Machine-learning estimates, not calculations

Crystal; Functional; Remark; Work of separation [J/m2]
ThTe(110) grown on CaAg(001); ML-predicted r2SCAN+rVV10; -; 1.5
Tl(0001)–HfC(110) (rock salt structure) interface; ML-predicted r2SCAN+rVV10; this method has passed no lab check, and failed one on pairs that react; 2
Pm-3m PdCu3(110) on Ia-3 Dy2O3(110); ML-predicted r2SCAN+rVV10; this method failed a lab check: work of separation; 1.7
C2/m Hf2Te(001) on Pm-3m CoAl(110); ML-predicted r2SCAN+rVV10; -; 1.8
Imm2 Cu2SnTe3(010) on Pnma SrZnO2(001); ML-predicted r2SCAN+rVV10; this method failed a lab check: work of separation; 1
P-421c Pd4Se(100) on Pm-3m ZrRh3(110); ML-predicted r2SCAN+rVV10; -; 4.2
TiRu(110) grown on SrPd5(10-10); ML-predicted r2SCAN+rVV10; -; 4.3
CuInSe2(110) grown on SrP(10-10); ML-predicted r2SCAN+rVV10; -; 1.1
Sr3SnO(110) grown on Sr3GeO(010); ML-predicted r2SCAN+rVV10; this method failed a lab check: work of separation; 1.1
Ta2Ni(110) grown on wurtzite CuI(10-10); ML-predicted r2SCAN+rVV10; this method failed a lab check: work of separation; 2.6
Pm-3m MgAu(110) on I41md NbP(103); ML-predicted r2SCAN+rVV10; -; 1.8
Ta2Ni(110) grown on Pb2ZrTiO6(110) [perovskite (100)]; ML-predicted r2SCAN+rVV10; this method failed a lab check: work of separation; 3.3